Machine-learning estimates, not calculations

crystal  theory  remark  result
SrHg(111)/HfMo2(111)  ML-estimated r2SCAN+rVV10  -  ideal work of separation (W_sep) 3.04 J m⁻²
Au(110)/CeO2(110)  ML-estimated r2SCAN+rVV10  this method failed a lab check: work of separation  ideal work of separation (W_sep) 0.95 J m⁻²
Fm-3m LaMg3(110) on Ama2 Sr2GeSe4(100)  ML-estimated r2SCAN+rVV10  this method failed a lab check: work of separation  ideal work of separation (W_sep) 1.39 J m⁻²
Ir2Si(001)/LiF(100)  ML-estimated r2SCAN+rVV10  this method failed a lab check: work of separation  ideal work of separation (W_sep) 0.33 J m⁻²
MnBi(10-10)/ZrSi2(021)  ML-estimated r2SCAN+rVV10  -  ideal work of separation (W_sep) 1.37 J m⁻²
P4/mmm TaRu(111) on Fm-3m NiSi2(110)  ML-estimated r2SCAN+rVV10  -  ideal work of separation (W_sep) 4 J m⁻²
NdSb(100)/NaBr(100)  ML-estimated r2SCAN+rVV10  this method failed a lab check: work of separation  ideal work of separation (W_sep) 0.27 J m⁻²
Fddd TiSi2(001) on P63/mmc Ti3Al(10-10)  ML-estimated r2SCAN+rVV10  -  ideal work of separation (W_sep) 4.09 J m⁻²
Pnma NiSi(011) on P63/mmc Tl(10-11)  ML-estimated r2SCAN+rVV10  -  ideal work of separation (W_sep) 1.44 J m⁻²
Pm-3m Ti3AlC(111) on R-3c Ga2O3(0001)  ML-estimated r2SCAN+rVV10  this method failed a lab check: work of separation  ideal work of separation (W_sep) 2.64 J m⁻²
SrTl(111)/CuScS2(11-20)  ML-estimated r2SCAN+rVV10  this method failed a lab check: work of separation  ideal work of separation (W_sep) 1.12 J m⁻²
In(101)/Sr3SnO(110)  ML-estimated r2SCAN+rVV10  -  ideal work of separation (W_sep) 1.15 J m⁻²
Ta(110)/V3B2(201)  ML-estimated r2SCAN+rVV10  -  ideal work of separation (W_sep) 5.54 J m⁻²
film of CoAl(110) on OsB2(110)  ML-estimated r2SCAN+rVV10  this method has passed no lab check, and failed one on pairs that react  separation work 4.09 J m⁻²
Ag(111)/Ir3Si4(100)  ML-estimated r2SCAN+rVV10  -  ideal work of separation (W_sep) 2.19 J m⁻²
film of Ta(110) on VC(001)  ML-estimated r2SCAN+rVV10  this method has passed no lab check, and failed one on pairs that react  separation work 4.62 J m⁻²